Surrogate-model predictions

With ML-estimated r2SCAN, we obtain for mobile interstitial Ni, q = +1 in HfSiO4 (I41/amd) (zircon-type) an activation energy for migration of 0.45 eV.

With ML-predicted r2SCAN, we obtain for vacancy-mediated Te_N (V_N partner) in ZrN (Fm-3m) (rock-salt) a long-range migration barrier of 4.25 eV.